# Predictions of a model fitted to DFT for known or invented materials

Q: What does ML-r²SCAN+rVV10 with HSE06 band edges give for a manganese-for-zinc substitution in rhombohedral Zn4TeSe3 (R3m) (in the growth regime where the defect forms most readily) (remark: further charges may be stable)?
A: The defect formation enthalpy with the Fermi energy at midgap is -0.08 eV.

Q: What does ML-r²SCAN with HSE06 band edges give for a missing indium atom in hexagonal LiInO2 (P63/mmc) (in the growth regime where the defect forms most readily) (remark: further charges may be stable)?
A: The defect formation enthalpy with the Fermi energy at midgap is 4.27 eV.

Task: estimate the ML-r²SCAN+rVV10 with HSE06 band edges result for antimony on the sulfur site in rhombohedral CdInSbS (R3m) (in the growth regime where the defect forms most readily) (remark: further charges may be stable).
Answer: defect formation enthalpy with the Fermi energy at midgap 0.27 eV

Q: What does ML-r²SCAN with HSE06 band edges give for a zirconium-for-yttrium substitution in monoclinic Y2SiO5 (C2/c) (in the growth regime where the defect forms most readily) (remark: further charges may be stable)?
A: The defect formation enthalpy with the Fermi energy at midgap is -0.83 eV.

Task: estimate the ML-r²SCAN with HSE06 band edges result for Y on Ba's site in Ba2Sn3O8 (C2/m) (in the growth that favours it most) (remark: further charges may be stable).
Answer: defect formation enthalpy with the Fermi energy at midgap -0.32 eV

Task: estimate the ML-r²SCAN+rVV10 with HSE06 band edges result for a magnesium-for-scandium substitution in monoclinic TlScZr2Se6 (C2/m) (in the growth regime where the defect forms most readily) (remark: further charges may be stable).
Answer: defect formation enthalpy with the Fermi energy at midgap 0.18 eV

Task: estimate the ML-r²SCAN+rVV10 with HSE06 band edges result for a gadolinium-for-cadmium substitution in tetragonal CdBeTe2 (I-42d) (in the growth regime where the defect forms most readily) (remark: further charges may be stable).
Answer: defect formation enthalpy with the Fermi energy at midgap 1.73 eV

Task: estimate the ML-r²SCAN with HSE06 band edges result for a chlorine-for-oxygen substitution in orthorhombic ZrO2 (Pbca) (in the growth regime where the defect forms most readily) (remark: further charges may be stable).
Answer: defect formation enthalpy with the Fermi energy at midgap 0.66 eV

Task: estimate the ML-r²SCAN with HSE06 band edges result for Ti on Y's site in Ba2Y2O5 (C2/m) (in the growth that favours it most) (remark: further charges may be stable).
Answer: defect formation enthalpy with the Fermi energy at midgap 0.21 eV

Q: What does ML-r²SCAN with HSE06 band edges give for a calcium-for-strontium substitution in triclinic SrSi7P10 (P1) (in the growth regime where the defect forms most readily) (remark: further charges may be stable)?
A: The defect formation enthalpy with the Fermi energy at midgap is 0.15 eV.

Task: estimate the ML-r²SCAN with HSE06 band edges result for an interstitial hydrogen atom in monoclinic CdSiAsP (Cc) (in the growth regime where the defect forms most readily) (remark: further charges may be stable).
Answer: defect formation enthalpy with the Fermi energy at midgap 1.62 eV

Q: What does ML-r²SCAN with HSE06 band edges give for a silicon-for-gallium substitution in monoclinic GaAl2As3 (Cc) (in the growth regime where the defect forms most readily) (remark: further charges may be stable)?
A: The defect formation enthalpy with the Fermi energy at midgap is 0.43 eV.

Task: estimate the ML-r²SCAN+rVV10 with HSE06 band edges result for a lanthanum-for-silver substitution in orthorhombic Ag2HgGeS4 (Pmn21) (in the growth regime where the defect forms most readily) (remark: further charges may be stable).
Answer: defect formation enthalpy with the Fermi energy at midgap 1.40 eV

Q: What does an ML model of the study of a defect (r²SCAN, against HSE06's band edges) give for an interstitial hydrogen atom in rhombohedral CdInSbTe (R3m) (remark: further charges may be stable)?
A: The formation energy of the defect with the Fermi level at mid-gap, under growth conditions that favour it is 1.46 eV.

Task: estimate the ML-r²SCAN with HSE06 band edges result for a tellurium-for-oxygen substitution in monoclinic CsSm(CO3)2 (C2/c) (in the growth regime where the defect forms most readily) (remark: further charges may be stable).
Answer: defect formation enthalpy with the Fermi energy at midgap 2.39 eV

Task: estimate the ML model of the study of a defect (r²SCAN, against HSE06's band edges) result for a vanadium-for-aluminum substitution in monoclinic AgAlO2 (P2/m) (remark: further charges may be stable).
Answer: formation energy of the defect with the Fermi level at mid-gap, under growth conditions that favour it 1.50 eV

Task: estimate the ML-r²SCAN with HSE06 band edges result for Ca on Nd's site in BaNd2Mo4O16 (C2/c) (in the growth that favours it most) (remark: further charges may be stable).
Answer: defect formation enthalpy with the Fermi energy at midgap 0.67 eV

Q: What does ML-r²SCAN with HSE06 band edges give for a lead-for-lanthanum substitution in monoclinic La2ScInO6 (P21/c) (in the growth regime where the defect forms most readily) (remark: further charges may be stable)?
A: The defect formation enthalpy with the Fermi energy at midgap is 0.29 eV.

Task: estimate the ML-r²SCAN with HSE06 band edges result for sulfur on the zinc site in tetragonal ZnAl2S4 (I-4) (in the growth regime where the defect forms most readily) (remark: further charges may be stable).
Answer: defect formation enthalpy with the Fermi energy at midgap 1.82 eV

Q: What does ML-r²SCAN+rVV10 with HSE06 band edges give for a nitrogen-for-selenium substitution in orthorhombic Ge4Se9 (Pca21) (in the growth regime where the defect forms most readily) (remark: further charges may be stable)?
A: The defect formation enthalpy with the Fermi energy at midgap is 2.73 eV.

Q: What does an ML model of the study of a defect (r²SCAN, against HSE06's band edges, with one trapped carrier's self-interaction removed) give for a missing mercury atom in monoclinic HgNb3O8 (C2/c) (remark: further charges may be stable)?
A: The formation energy of the defect with the Fermi level at mid-gap, under growth conditions that favour it is 1.19 eV.

Q: What does ML-r²SCAN+rVV10 with HSE06 band edges give for an oxygen-for-sulfur substitution in triclinic Nb2S9 (P-1) (in the growth regime where the defect forms most readily) (remark: further charges may be stable)?
A: The defect formation enthalpy with the Fermi energy at midgap is 1.44 eV.

Q: What does ML-r²SCAN with HSE06 band edges give for an interstitial hydrogen atom in rhombohedral BaMg3(CO3)4 (R32) (in the growth regime where the defect forms most readily) (remark: further charges may be stable)?
A: The defect formation enthalpy with the Fermi energy at midgap is 1.78 eV.

Q: What does ML-r²SCAN+rVV10 with HSE06 band edges give for tellurium on the magnesium site in cubic Mg3ZnTe4 (P-43m) (in the growth regime where the defect forms most readily) (remark: further charges may be stable)?
A: The defect formation enthalpy with the Fermi energy at midgap is 1.66 eV.